Compound & Method & Remark & Result \\
\hline
In0.375Al0.625As0.625P0.375–In0.875Al0.125P heterointerface on a (110) CdSe0.3125Te0.6875 substrate & ML-HSE06 + spin-orbit coupling & this method failed a lab check & conduction band offset (In0.875Al0.125P relative to In0.375Al0.625As0.625P0.375) -0.2 eV \\
In0.8125Al0.1875P/In0.4375Al0.5625As on GaSb(110) & ML-HSE06 + spin-orbit coupling & this method failed a lab check & conduction band offset (In0.4375Al0.5625As relative to In0.8125Al0.1875P) 0.1 eV \\